Output of a DFT surrogate for possibly hypothetical materials (not simulated directly).

When Nd on Ag's site in AgCuTiS3 [P21/m] is calculated with an ML model of the study of a defect (r2SCAN+rVV10, against HSE06's band edges) (remark: further charges may be stable), the defect's formation energy in mid-gap, under the growth that favours it is 2.34 eV.

When La<sub>3</sub>AuIn<sub>2</sub>Se<sub>8</sub>(112) [No. 122] is calculated with ML-r2SCAN+rVV10, the surface energy is 0.63 J/m².